Surrogate-model predictions

Formula & Space group & Case & Method & Result \\
\hline
monoclinic HfO2 & P21/c & interstitial N next to interstitial Na & ML-estimated HSE06 & E_bind ((N_i–Na_i)[+2] formed from N_i[+1] + Na_i[+1], energy cost of separating the pair) 0.02 eV \\
GaN & - & H-Ga pair (H_i–Ga_i) & ML-HSE06 & E_bind (E_F = E_v + E_g/2, energy cost of separating the pair) 0.41 eV \\
4H-SiC & #186 & Li-vacancy pair (Li_i–V_Si) & ML-predicted HSE06 & E_bind (neutral pair from neutral constituents, energy cost of separating the pair) 4.27 eV \\